| Crystal | Space group | Functional | Remark | Predicted energy band gap [eV] |
|---|---|---|---|---|
| cubic MgMn₇CrO₁₀ | Pm3̄ | ML-HSE06 | - | 2.47 |
| Na4MgSc2Cu2I14 | C2/c | ML-HSE06 | - | 2.60 |
| rhombohedral BiP₆O₁₂ | R3̄ | ML-HSE06 | - | 0.32 |
| trigonal In₂CClF | P3m1 | ML-HSE06 | - | 1.81 |
| RuIrF6 | P312 | ML-HSE06 | - | 2.33 |
| rhombohedral CoZr₃Se₆ | R3̄ | ML-HSE06 | - | 0.00 |
| hexagonal Sc(SH)₃ | P6₃/m | ML-HSE06 | - | 2.91 |
| triclinic CsRbAl₄Fe₄Br₂₆ | P1 | ML-HSE06 | - | 2.81 |
| triclinic Cs₃VSe₄ | P1 | ML-HSE06 | - | 2.15 |
| tetragonal Li₂BaI₄ | I4̄2d | ML-HSE06 | - | 4.86 |
| GeIr2S4 | Fd-3m | ML-HSE06 | - | 0.63 |
| tetragonal AgCd₂BO₄ | I4̄2m | ML-HSE06 | - | 1.18 |
| PtSnO4 | C2 | ML-G0W0 with spin-orbit coupling | - | 2.83 |
| monoclinic Tl₃YSn₃O₁₂ | P2/m | ML-HSEsol | - | 1.78 |
| orthorhombic K₂In₂Ga₂TcCl₁₈ | Imm2 | ML-HSE06 | - | 3.19 |
| monoclinic Rh₂S₂BrCl | Cm | ML-HSE06 | - | 1.90 |
| hexagonal Rb₉Lu₂ScP₆ | P6₁ | ML-HSE06 | - | 1.70 |
| triclinic Mg₃Sc₂Te₆As₂S₃ | P1̄ | ML-HSE06 | - | 1.12 |
| monoclinic Cu₂MgSiTeS₃ | Cm | ML-DD-r2SCANH with spin-orbit coupling | - | 2.44 |
| trigonal CsKUCl₆ | P3̄1c | ML-HSE06 | - | 3.37 |
| SrCa26F54 | Fm-3m | ML-HSE06 | - | 9.03 |
| monoclinic Na₁₀Li₅Sb₂AsO₃ | P2₁/m | ML-HSE06 | - | 1.51 |
| orthorhombic Cs₂PuCl₅ | Cmcm | ML-HSE06 | - | 3.33 |
| orthorhombic CaLaMgO₂(AsO₄) | Pnma | ML-PBE0 | - | 6.12 |
| monoclinic K₃Tm₂Lu₂V₃O₁₇ | Cc | ML-DD-RSH-CAM | 4f levels left out | 6.63 |
| triclinic Ce₂Ti₂Zn₉As₃N₉O₁₁ | P1̄ | ML-HSE06 | - | 2.58 |
| monoclinic AuIn₂GaO₅ | C2/m | ML-HSE06 | - | 1.30 |
| orthorhombic GdMn₈Se₄S | Amm2 | ML-HSE06 | - | 0.53 |
| monoclinic La₄Pr₆W₅O₃₀ | C2/c | ML-HSE06 | 4f levels left out | 4.52 |
| monoclinic Li₃CuS₈ | P2₁/c | ML-HSE06 | - | 1.08 |
| trigonal NaLi₃S₂ | P3̄m1 | ML-HSEsol | - | 4.37 |
| tetragonal Sr₂CaPN | P4/mmm | ML-HSE06 | - | 0.95 |